Estimates for ideal, clean interfaces

Ru (0001) deposited on Bi2O3 (−101) by estimated r2SCAN+rVV10 (remark: this method failed a lab check: a work of adhesion's change between two substrates) → interfacial cleavage energy 1.4 J/m^2
Pb (001) deposited on N-terminated MoN (11−20) by estimated r2SCAN+rVV10 (remark: this method has passed no lab check, and failed one on pairs that react) → interfacial cleavage energy 0.67 J/m^2
Nb3Sn (111) on a Bi3Se4 (0001) substrate by estimated r2SCAN+rVV10 → work of separation (WoS) 2.78 J/m^2
SiO2 (101) (P41212) on a HfSe2 (0001) substrate by estimated r2SCAN+rVV10 → work of separation (WoS) 1.15 J/m^2
IrSi (011) on a LiBr (100) substrate by estimated r2SCAN+rVV10 (remark: this method failed a lab check: work of separation) → work of separation (WoS) 0.37 J/m^2
SrS2 (112) on a ZnTe (100) substrate by estimated r2SCAN+rVV10 → work of separation (WoS) 0.63 J/m^2
Y2C (0001) on a Pt5Se4 (001) substrate by estimated r2SCAN+rVV10 → work of separation (WoS) 2.92 J/m^2
NbIr3 (110) on a LiI (100) substrate by estimated r2SCAN+rVV10 (remark: this method failed a lab check: work of separation) → work of separation (WoS) 1.28 J/m^2
Zr (10-10) on a Ti2AlC (0001) substrate by estimated r2SCAN+rVV10 → work of separation (WoS) 3.74 J/m^2
C2/m Ca3V2O8(100) on R-3m CdCN2(01-12) by estimated r2SCAN+rVV10 → work of separation (WoS) 1.06 J/m^2
CoSi2 (110) on a Rh2O3 (100) substrate by estimated r2SCAN+rVV10 (remark: this method failed a lab check: work of separation) → work of separation (WoS) 3.18 J/m^2
SrRuO3 (010) on a ZrGe (110) substrate by estimated r2SCAN+rVV10 → work of separation (WoS) 3.15 J/m^2
LaGa2 (10-11) on a LaNbO4 (010) substrate by estimated r2SCAN+rVV10 (remark: this method failed a lab check: work of separation) → work of separation (WoS) 0.77 J/m^2
Hf3AlN (001) on a ThP (100) substrate by estimated r2SCAN+rVV10 → work of separation (WoS) 2 J/m^2
TiAl (101) deposited on KBr (001) by estimated r2SCAN+rVV10 (remark: this method failed a lab check: a work of adhesion's change between two substrates) → interfacial cleavage energy 0.49 J/m^2
F-43m CdS(100) on I-42m Cu2ZnSiTe4(001) by estimated r2SCAN+rVV10 → work of separation (WoS) 1.22 J/m^2
LaSb (100) on a BP (111)B substrate by estimated r2SCAN+rVV10 (remark: this method failed a lab check: work of separation) → work of separation (WoS) 1.18 J/m^2
VH2 (111) on an AlP (111)B substrate by estimated r2SCAN+rVV10 (remark: this method failed a lab check: work of separation) → work of separation (WoS) 0.93 J/m^2
Ni3Si (110) on a TaRuSb (110) substrate by estimated r2SCAN+rVV10 (remark: this method failed a lab check: work of separation) → work of separation (WoS) 4.19 J/m^2
RuAl (110) deposited on C54-structured TiSi2 (111) by estimated r2SCAN+rVV10 (remark: this method has passed no lab check, and failed one on pairs that react) → interfacial cleavage energy 3.63 J/m^2
FePt (100) on an OsAl2 (110) substrate by estimated r2SCAN+rVV10 (remark: this method failed a lab check: work of separation) → work of separation (WoS) 3.53 J/m^2
LaH2 (111) on a RhSi (100) substrate by estimated r2SCAN+rVV10 → work of separation (WoS) 2.33 J/m^2
SrZn2P2 (10-11) on a NaCl (100) substrate by estimated r2SCAN+rVV10 → work of separation (WoS) 0.46 J/m^2
I4/mmm Pt2Si(101) on Fm-3m Ir(111) by estimated r2SCAN+rVV10 → work of separation (WoS) 3.41 J/m^2
ZrRu (111) on a hexagonal Co (0001) substrate by estimated r2SCAN+rVV10 → work of separation (WoS) 4.01 J/m^2
Al (110) on an Ag5SbS4 (010) substrate by estimated r2SCAN+rVV10 (remark: this method failed a lab check: work of separation) → work of separation (WoS) 1.36 J/m^2
Ru (0001) on a NiMnSb (111) substrate by estimated r2SCAN+rVV10 → work of separation (WoS) 4.05 J/m^2
MgSiAs2 (001) on a SiSe2 (110) substrate by estimated r2SCAN+rVV10 → work of separation (WoS) 0.34 J/m^2
TbMg (111) on a CrSb (0001) substrate by estimated r2SCAN+rVV10 → work of separation (WoS) 2.37 J/m^2
ZrCoBi (110) on a DyCl3 (021) substrate by estimated r2SCAN+rVV10 → work of separation (WoS) 0.91 J/m^2
NaInSe2 (11-20) on a LaScO3 (001) substrate by estimated r2SCAN+rVV10 → work of separation (WoS) 1.4 J/m^2
hexagonal C (0001) on a SnSb2Te4 (0001) substrate by estimated r2SCAN+rVV10 (remark: this method failed a lab check: work of separation) → work of separation (WoS) 0.27 J/m^2